Estimates for ideal, clean interfaces

[ML-estimated r2SCAN+rVV10] Cmcm Zr3AlN(001) on I-42d AgAlS2(101) (remark: this method failed a lab check: work of separation): work of separation = 2.17 J/m2
[ML-estimated r2SCAN+rVV10] I4/m Nb5Te4(110) on I4/mcm Hf2Ge(211): work of separation = 1.67 J/m2
[ML-estimated r2SCAN+rVV10] I4/mcm CuAl2(101) on P6_3/mmc Cr2AlC(0001): work of separation = 4.08 J/m2
[ML-estimated r2SCAN+rVV10] P6/mmm AlB2(10-11) on Fm-3m SrCl2(111) (remark: this method failed a lab check: work of separation): work of separation = 0.37 J/m2
[ML-estimated r2SCAN+rVV10] La(001)/ZrN(001) (remark: this method has passed no lab check, and failed one on pairs that react): work of separation = 1.87 J/m2
[ML-estimated r2SCAN+rVV10] P63/mmc Nb2GaC(0001) on Pm-3m PrCd(111): work of separation = 2.91 J/m2
[ML-estimated r2SCAN+rVV10] P4_2/mnm RuO2(101) on C2/c SrAl4O7(100) (remark: this method failed a lab check: work of separation): work of separation = 0.94 J/m2
[ML-estimated r2SCAN+rVV10] Ce(001)/Ta-terminated Ta2N(0001) (remark: this method has passed no lab check, and failed one on pairs that react): work of separation = 3.52 J/m2
[ML-estimated r2SCAN+rVV10] Ibam Ba2ZnAs2(010) on Fm-3m MgO(100): work of separation = 0.46 J/m2
[ML-estimated r2SCAN+rVV10] Fm-3m LaBi(100) on Fm-3m Ir(111): work of separation = 2.69 J/m2
[ML-estimated r2SCAN+rVV10] Fm-3m LaMg3(100) on P-42_1m BaSe3(001) (remark: this method failed a lab check: work of separation): work of separation = 2.63 J/m2
[ML-estimated r2SCAN+rVV10] Fm-3m InTe(111) on P-3m1 Ba5Nb4O15(0001) (remark: this method failed a lab check: work of separation): work of separation = 0.38 J/m2